Surrogate-model predictions

Q: What does ML-r2SCAN+rVV10 give for Al(001) on SnO2(100) (rutile structure) (remark: this method failed a lab check: a work of adhesion's change between two substrates)?
A: The work of separation (WoS) is 2.73 J m⁻².

Task: estimate the ML-r2SCAN+rVV10 result for Pm-3m AuZn(111) deposited on P4/nmm TaMoN(001).
Answer: work of interfacial separation 1.5 J m⁻²

Task: estimate the ML-r2SCAN+rVV10 result for Pnma platinum silicide (101) deposited on F-43m indium phosphide (111)B (remark: this method failed a lab check: work of separation).
Answer: work of interfacial separation 1.71 J m⁻²

Task: estimate the ML-r2SCAN+rVV10 result for P4/nmm zirconium monosulfide (001) deposited on Pnma tin sesquisulfide (001) (remark: this method failed a lab check: work of separation).
Answer: work of interfacial separation 0.68 J m⁻²

Task: estimate the ML-r2SCAN+rVV10 result for I41md niobium arsenide (103) deposited on R-3m strontium nitride bromide (0001) (remark: this method failed a lab check: work of separation).
Answer: work of interfacial separation 0.39 J m⁻²

Q: What does ML-r2SCAN+rVV10 give for Fm-3m platinum(100) deposited on Fm-3m calcium fluoride (111) (remark: this method failed a lab check: work of separation)?
A: The work of interfacial separation is 0.46 J m⁻².

Task: estimate the ML-r2SCAN+rVV10 result for a film of scandium(0001) on Ti-terminated pentatitanium trisilicide (10−11) (remark: this method has passed no lab check, and failed one on pairs that react).
Answer: work of separation (WoS) 3.23 J m⁻²

Q: What does ML-r2SCAN+rVV10 give for Fm-3m NdSe(100) on I4/mmm Sr2TiO4(001) (remark: this method failed a lab check: work of separation)?
A: The work of interfacial separation is 0.87 J m⁻².

Q: What does ML-r2SCAN+rVV10 give for Pnma AlO2H(100) deposited on I4/mmm Sr2ZnN2(001)?
A: The work of interfacial separation is 0.89 J m⁻².

Q: What does ML-r2SCAN+rVV10 give for P21/m tantalum triselenide (001) deposited on F-43m zinc selenide (110) (remark: this method failed a lab check: work of separation)?
A: The work of interfacial separation is 0.28 J m⁻².

Q: What does ML-r2SCAN+rVV10 give for I4/mcm W5Si3(100) on Fm-3m Li2S(111) (remark: this method failed a lab check: work of separation)?
A: The work of interfacial separation is 1.26 J m⁻².

Task: estimate the ML-r2SCAN+rVV10 result for P4mm PbTiO3(100) on Pnma BiCuS2(001).
Answer: work of interfacial separation 0.6 J m⁻²